ML estimates for real and hypothetical materials (not calculations).

Rb₂Pt(CN)₄Cl₂ (space group P2₁/c, #14)
functional: ML-DFT (r2SCAN)
mean electron mass: 3.1 m_e

ordered Na₀.₅Li₀.₅CoO₂ (space group P1̄, #2)
functional: ML-r²SCAN+rVV10
predicted band gap: 1.78 eV

Lu₂S₃ (space group Pnma, #62)
functional: ML-DFT (r2SCAN)
electronic permittivity: 7.36

Ba3Sc3InSe15 (space group C2/c)
functional: ML-r²SCAN+rVV10
energy of formation: -1.43 eV/atom

GaS (space group P6₃/mmc, #194), lithium interstitial
functional: an ML model of the study of a defect (r²SCAN+rVV10, against HSE06's band edges)
remark: further charges may be stable
defect's formation energy in mid-gap, under the growth that favours it: 0.43 eV

GaScHfSe₄ (space group Imma, #74)
functional: ML-DFT (r2SCAN)
bulk modulus: 60 GPa

Rb2W3O10 (space group C2/c), (110) surface
functional: ML-DFT (r2SCAN)
ionization energy: 6.78 eV

In₀.₈₁₂₅Ga₀.₁₈₇₅As–AlAs₀.₂₅Sb₀.₇₅ heterointerface, coherently strained to (110)-oriented InAs
functional: ML-HSE06 with spin–orbit coupling
remark: this method failed a lab check
electron barrier from the first layer into the second: 1.36 eV

Fr₂VBr₆ (space group I4/mmm, #139)
functional: ML-r²SCAN+U
mean electron mass: 2.61 m_e

amorphous As12Sb32Ge8Se48
functional: an ML model of a learned potential
density: 5.02 g/cm³

In₀.₈₁₂₅Ga₀.₁₈₇₅P–InP heterointerface, coherently strained to (001)-oriented In₀.₃₁₂₅Ga₀.₆₈₇₅As
functional: ML-HSE06 with spin–orbit coupling
remark: this method failed a lab check
hole barrier from the first layer into the second: -0.05 eV

Nd2Rh4Bi3 (space group Cmce), (130) surface
functional: ML-DFT (r2SCAN)
surface energy: 0.93 J/m2